formula & space group & case & method & remark & result \\
\hline
hexagonal MoRh$_7$ & P$\bar{6}$m2, hexagonal & - & ML-r²SCAN & - & E$_{form}$ -0.1 eV per atom \\
monolayer TiS3 on NiSi2(111) & - & - & ML-r²SCAN+rVV10 with HSE06 band edges & this method failed a lab check & φ$_{Bn}$ 0.2 eV \\
In8Ru4Pt9 & R-3m & (01-15) surface & ML-r²SCAN & - & specific surface energy 1.4 J/m² \\
SrIn2Ge2 & P-3m1 & - & ML-r²SCAN & - & free-carrier plasma frequency 1.4 eV \\
amorphous Si67Al24P9 oxide & - & - & ML-r²SCAN with HSE06's shift & a learned potential made the glass; this method failed a lab check & predicted Tauc gap 7.0 eV \\
CdS/Zn0.3125Mg0.6875Se on InP(001) & - & - & ML-HSE06+SOC & this method failed a lab check & valence-band edge of CdS above that of Zn$_{0.3125}$Mg$_{0.6875}$Se -0.1 eV \\
monoclinic LiFeSiO$_4$ & Pc, monoclinic & - & ML-r²SCAN+U & without LO-TO splitting & highest Γ-point phonon frequency 1007 cm⁻¹ \\
trigonal InRuW$_2$O$_8$ & P$\bar{3}$m1, trigonal & - & ML-r²SCAN+U & - & rigidity modulus 21 GPa \\
Au(111) on CaMoO4(112) (scheelite structure) & - & - & ML-r²SCAN+rVV10 with HSE06 band edges & - & φ$_{Bn}$ 1.4 eV \\
V3Sb(PO4)6 & P1 & - & ML-r²SCAN & - & predicted E$_g$ 0.5 eV \\
tetragonal KZr$_8$Sc$_6$N$_{17}$ & I4$_1$/a, tetragonal & (211) surface plane, from the bulk band edges & ML-r²SCAN & - & E$_{vac}$ − E$_{VBM}$ 3.8 eV \\
DyBi2O4I & P4/mmm & at 300 K & ML-r²SCAN & - & lattice contribution to thermal conductivity in the isotopically pure limit 6 W/mK \\
cubic CaRhAl$_9$ & F$\bar{4}$3m, cubic & - & ML-r²SCAN & - & rigidity modulus 41 GPa \\
tetragonal Ba$_5$V$_4$ZnCd$_4$O$_{20}$ & P4/mmm, tetragonal & (211) surface plane & ML-r²SCAN & - & E$_{vac}$ − E$_{VBM}$ 5.4 eV \\
PdBi$_2$ deposited on GaN(10$\bar{1}$0) & - & - & ML-r²SCAN & - & interfacial energy per unit area (γ$_{int}$) 1.7 J/m² \\
rhombohedral Mg$_2$P$_2$Se$_6$ & R$\bar{3}$, rhombohedral & Cl-on-Se substitution (Cl$_{\mathrm{Se}}$) & ML-r²SCAN+rVV10 with HSE06 band edges & further charges may be stable & donor level (0/+) above E$_v$ 1.1 eV \\
Gd$_5$Si$_3$ deposited on Ge(111) & - & - & ML-r²SCAN with HSE06 band edges & this method failed a lab check; 4f levels left out & φ$_{Bn}$ 0.4 eV \\
orthorhombic CoWTe$_2$ & Pnma, orthorhombic & - & ML-r²SCAN & - & predicted E$_g$ 0.0 eV \\
monoclinic C$_{10}$H$_4$N$_4$S$_4$ & Cc, monoclinic & - & ML-r²SCAN+rVV10 & - & E$_{form}$ 0.2 eV per atom \\
orthorhombic SnGeSeS & Pmn2$_1$, orthorhombic & - & ML-r²SCAN+U and PBEsol+U & - & ε(0) 25 \\
BaHf$_{0.5}$Ge$_{0.5}$O$_3$/SrZrO$_3$ on a (001) PbSnO$_3$ substrate & - & - & an ML model of a dielectric-dependent hybrid+SOC & this method failed a lab check & conduction-band edge of SrZrO$_3$ above that of BaHf$_{0.5}$Ge$_{0.5}$O$_3$ -0.5 eV \\
tetragonal PtCdHf & P4/nmm, tetragonal & neutral vacant Pt site (Va$_{\mathrm{Pt}}$), in the platinum-rich limit & ML-r²SCAN & - & defect formation energy 2.9 eV \\
P2Se3 & Pnma & (001) surface, from the bulk band edges & ML-r²SCAN+rVV10 & - & E$_{vac}$ − E$_{VBM}$ 5.2 eV \\
monoclinic Lu$_4$MnS$_7$ & C2/m, monoclinic & interstitial Lu (Lu$_{\mathrm{i}}$) diffusion, ion charge: 1, path: the easiest & ML-r²SCAN on a learned potential's paths & - & diffusion energy barrier 1.8 eV \\